Machine-learning estimates, not calculations

Calculations on S on O's site next to Si on Ge's site in alpha-quartz GeO2 [P3121] with ML-predicted HSE06 (remark: shallow levels aren't counted) yield a donor ionization energy (+1/0) of 3.72 eV. Calculations on the K-Mg pair (K_{Hf}–Mg_{Hf}) in ferroelectric orthorhombic hafnium dioxide with ML-estimated HSE06 yield an E_bind for K_{Hf}⁰ + Mg_{Hf}⁰ → (K_{Hf}-Mg_{Hf})⁰ (positive means attraction) of 1.86 eV. With ML-HSE06, we obtain for the Se-O pair (Se_{Si}–O_{i}) in 4H-carborundum an E_bind for Se_{Si}⁰ + O_{i}⁰ → (Se_{Si}-O_{i})⁰ (positive means attraction) of 1.87 eV. With ML-estimated HSE06, we obtain for the Sr-vacancy pair (Sr_{Al}–v_{O}) in α-aluminium oxide (remark: shallow levels aren't counted) a (-1/-2) defect level below the bottom of the conduction band of 0.15 eV. Calculations on diffusion of interstitial Be in cuprite dicopper oxide (+2 charge state) with ML-predicted r²SCAN yield a migration barrier of 0.59 eV. With ML-estimated HSE06, we obtain for the C-Si pair (C_{In}–Si_{P}) in indium(III) phosphide (InP) an E_bind for C_{In}⁺¹ + Si_{P}⁻¹ → (C_{In}-Si_{P})⁰ (positive means attraction) of 1.17 eV. With ML-estimated HSE06, we obtain for the Sn-W pair (Sn_{Ga}–W_{Ga}) in gallium(III) nitride (GaN) (remark: shallow levels aren't counted) a (+2/+1) defect level above the top of the valence band of 2.52 eV. Calculations on C on S's site next to Mg on Mo's site in 2H-MoS2 [P63/mmc] with ML-predicted HSE06 (remark: shallow levels aren't counted) yield a (-1/-2) defect level above the top of the valence band of 0.9 eV. With estimated HSE06, we obtain for the complex formed by a Bi substitutional and a vanadium interstitial in elemental silicon (Si) an E_bind for Bi_{Si}⁰ + vanadium_{i}⁰ → (Bi_{Si}-vanadium_{i})⁰ (positive means attraction) of 0.55 eV. With ML-estimated HSE06, we obtain for F on O's site next to interstitial Mn in monoclinic ZrO2 [P21/c] (remark: shallow levels aren't counted) a (+1/0) defect level above the top of the valence band of 4.24 eV. With surrogate HSE06, we obtain for the Cl-F pair (Cl_{Te}–F_{Te}) in cadmium(II) telluride (CdTe) an E_bind for Cl_{Te}⁺¹ + F_{Te}⁺¹ → (Cl_{Te}-F_{Te})⁺² (positive means attraction) of 0.1 eV. Calculations on the Mo-Si pair (Mo_{In}–Si_{O}) in bixbyite indium sesquioxide [Ia-3, no. 206] with ML-HSE06 yield an E_bind for Mo_{In}⁺³ + Si_{O}⁺⁵ → (Mo_{In}-Si_{O})⁺⁸ (positive means attraction) of -3.5 eV. Calculations on the K-Na pair (K_{i}–Na_{i}) in cubic carbon (C) [Fd-3m, no. 227] with surrogate HSE06 (remark: shallow levels aren't counted) yield a (+2/0) defect level above the top of the valence band of 4.65 eV. With estimated HSE06, we obtain for the Cl-K pair (Cl_{i}–K_{i}) in aluminium nitride (AlN) an E_bind for EF = Ev + Eg/2 (positive means attraction) of 0.13 eV. With ML-predicted HSE06, we obtain for the Mo-F pair (Mo_{Zn}–F_{i}) in zinc(II) selenide (ZnSe) an E_bind for Mo_{Zn}⁺¹ + F_{i}⁻¹ → (Mo_{Zn}-F_{i})⁰ (positive means attraction) of 0.65 eV. With surrogate HSE06, we obtain for the C-Zr pair (C_{Si}–Zr_{Si}) in β-trisilicon tetranitride (remark: shallow levels aren't counted) a (-1/-2) defect level below the bottom of the conduction band of 1.92 eV. Calculations on the Fe-Ga pair (Fe_{La}–Ga_{La}) in hexagonal lanthanum(III) oxide [P-3m1, no. 164] with ML-predicted HSE06 yield an E_bind for Fe_{La}⁺¹ + Ga_{La}⁺¹ → (Fe_{La}-Ga_{La})⁺² (positive means attraction) of 0.3 eV. Calculations on the vacancy-K pair (v_{Si}–K_{i}) in sinoite (disilicon dinitride oxide) with ML-estimated HSE06 (remark: shallow levels aren't counted) yield a (+1/0) defect level above the top of the valence band of 1.27 eV. Calculations on the vacancy-Cl pair (v_{Hf}–Cl_{i}) in zircon-type hafnium orthosilicate with ML-HSE06 yield an E_bind for neutral pair from neutral constituents (positive means attraction) of 5.6 eV. With surrogate r²SCAN, we obtain for diffusion of interstitial Nb in garnet Y3Al5O12 (+2 charge state) a migration barrier of 1.26 eV. With estimated HSE06, we obtain for the complex formed by a F interstitial and a vanadium interstitial in 2H-tungsten disulphide an E_bind for neutral pair from neutral constituents (positive means attraction) of 1.93 eV. With ML-predicted HSE06, we obtain for the I-Mn pair (I_{P}–Mn_{i}) in gallium(III) phosphide (GaP) an E_bind for I_{P}⁰ + Mn_{i}⁰ → (I_{P}-Mn_{i})⁰ (positive means attraction) of 0.56 eV. With surrogate HSE06, we obtain for the Cd-H pair (Cd_{B}–H_{i}) in c-boron nitride an E_bind for neutral pair from neutral constituents (positive means attraction) of 4.87 eV. Calculations on Mo migration by the interstitial mechanism in InGaAs2 [P-4m2] (ordered zinc-blende, charge +1) with ML-HSE06 yield a migration barrier of 0.74 eV.